Machine-learning estimates, not calculations

compound  symmetry  case  theory  remark  result
β-trisilicon tetranitride  P6_3/m  tantalum-lithium pair (TaSi–LiSi)  ML-estimated HSE06 hybrid DFT  shallow levels aren't counted  transition level above valence band (0/-1) 1.56 eV
α-aluminum(III) oxide  R-3c  oxygen-barium pair (O_i–Ba_Al)  estimated HSE06 hybrid DFT  shallow levels aren't counted  transition level above valence band (+2/+1) 0.74 eV
rutile tin(IV) oxide  -  zinc-strontium pair (ZnSn–SrSn)  estimated HSE06 hybrid DFT  shallow levels aren't counted  transition level above valence band (-2/-3) 2.07 eV
calcium difluoride (CaF2)  Fm-3m  phosphorus-carbon pair (PCa–CF)  surrogate HSE06 hybrid DFT  shallow levels aren't counted  transition level above valence band (-3/-4) 8.76 eV
diamond cubic Si  Fd-3m  interstitial Cl next to interstitial Cu  ML-HSE06 hybrid DFT  shallow levels aren't counted  transition level above valence band (+1/0) 0.7 eV
hexagonal lanthanum sesquioxide  P-3m1  titanium-phosphorus pair (TiLa–PLa)  ML-predicted HSE06 hybrid DFT  shallow levels aren't counted  transition level above valence band (-2/-3) 4.47 eV
gallium(III) antimonide-I  -  hydrogen-zirconium pair (H_i–Zr_Ga)  ML-HSE06 hybrid DFT  shallow levels aren't counted  transition level above valence band (+2/0) 0.1 eV
4H-carborundum  -  fluorine-tellurium pair (F_i–Te_Si)  ML-HSE06 hybrid DFT  shallow levels aren't counted  transition level above valence band (+1/-1) 2.65 eV
β-gallium sesquioxide  -  carbon-vacancy pair (C_i–V_Ga)  surrogate HSE06 hybrid DFT  shallow levels aren't counted  transition level above valence band (0/-1) 2.1 eV
alpha-gallium mononitride  -  chromium-beryllium pair (Cr_i–Be_i)  ML-estimated HSE06 hybrid DFT  shallow levels aren't counted  transition level above valence band (+4/+3) 0.92 eV
monoclinic zirconium(IV) oxide  P2_1/c  lithium-cadmium pair (LiZr–CdZr)  ML-HSE06 hybrid DFT  shallow levels aren't counted  transition level above valence band (-1/-2) 1.39 eV
3C-gallium monophosphide  -  tantalum-nitrogen pair (TaGa–NP)  surrogate HSE06 hybrid DFT  shallow levels aren't counted  transition level above valence band (+2/+1) 0.61 eV
rhombohedral perovskite lanthanum aluminium oxide  -  scandium-germanium pair (ScLa–GeLa)  ML-predicted HSE06 hybrid DFT  shallow levels aren't counted  transition level above valence band (-1/-3) 4.92 eV
rutile titanium(IV) oxide  -  magnesium-carbon pair (MgTi–CTi)  ML-estimated HSE06 hybrid DFT  shallow levels aren't counted  transition level above valence band (+1/0) 0.44 eV
zinc-blende aluminium arsenide  -  tungsten-rhenium pair (WAl–ReAl)  estimated HSE06 hybrid DFT  shallow levels aren't counted  transition level above valence band (+1/0) 1.35 eV
wurtzite aluminium nitride  -  zirconium-molybdenum pair (ZrAl–MoAl)  surrogate HSE06 hybrid DFT  shallow levels aren't counted  transition level above valence band (+4/+3) 0.35 eV